crystal; method; remark; density [g cm⁻³]
Hf–Ge amorphous alloy (94 at.% Hf and 6 at.% Ge); ML-r2SCAN; a learned potential made the glass; 13.43
amorphous Ge27In9Se47Te17; ML-r2SCAN+rVV10; a learned potential made the glass; 4.87
a-Ge–Si–Te–Se (19 at.% Ge, 20 at.% Si, 6 at.% Te and 55 at.% Se); ML-r2SCAN+rVV10; a learned potential made the glass; 3.89
a-Ge–As–S (5 at.% Ge, 14 at.% As and 81 at.% S); ML-r2SCAN+rVV10; a learned potential made the glass; 2.45
a-TaWLaOx (Ta:W:La = 59:24:17); ML-r2SCAN+rVV10; a learned potential made the glass; 6.85
amorphous Mo oxynitride with 49% N; ML-r2SCAN+rVV10; a learned potential made the glass; 5.79
amorphous Ta50Ge30Mg20 oxide; ML-r2SCAN+rVV10; a learned potential made the glass; 6.15
a-Y–Ni–Ta–B (38 at.% Y, 18 at.% Ni, 4 at.% Ta and 40 at.% B); ML-r2SCAN; a learned potential made the glass; 5.53
amorphous Si54Zr30As8Ti8 oxide; ML-r2SCAN+rVV10; a learned potential made the glass; 3.32
Mn–Al–B amorphous alloy (53 at.% Mn, 29 at.% Al and 18 at.% B); ML-r2SCAN; a learned potential made the glass; 4.84
a-InZnTiOx (In:Zn:Ti = 79:15:6); ML-r2SCAN+rVV10; a learned potential made the glass; 6.60
a-ZrTaOx (Zr:Ta = 86:14); ML-r2SCAN+rVV10; a learned potential made the glass; 5.96
a-MgTaOx (Mg:Ta = 51:49); ML-r2SCAN+rVV10; a learned potential made the glass; 6.38
amorphous C59Al37Hf4 oxide; ML-r2SCAN+rVV10; a learned potential made the glass; 2.97
a-As–Sb–S (30 at.% As, 51 at.% Sb and 19 at.% S); ML-r2SCAN+rVV10; a learned potential made the glass; 5.33
a-TaHfCaOx (Ta:Hf:Ca = 39:32:29); ML-r2SCAN+rVV10; a learned potential made the glass; 7.25
amorphous Si80B20 oxynitride with 89% N; ML-r2SCAN+rVV10; a learned potential made the glass; 2.89
amorphous Hf57La29Sc14 oxide; ML-r2SCAN+rVV10; a learned potential made the glass; 7.76
a-InSnMgOx (In:Sn:Mg = 44:36:20); ML-r2SCAN+rVV10; a learned potential made the glass; 6.25
amorphous Al53B40Si7 oxynitride with 42% N; ML-r2SCAN+rVV10; a learned potential made the glass; 2.72
a-Sb–Te–Se (3 at.% Sb, 22 at.% Te and 75 at.% Se); ML-r2SCAN+rVV10; a learned potential made the glass; 4.72
a-B–Te (11 at.% B and 89 at.% Te); ML-r2SCAN+rVV10; a learned potential made the glass; 5.44
NiSn amorphous alloy (atomic ratio Ni:Sn = 60:40); ML-r2SCAN; a learned potential made the glass; 8.55
a-AlSiKSrOx (Al:Si:K:Sr = 54:20:16:10); ML-r2SCAN+rVV10; a learned potential made the glass; 2.76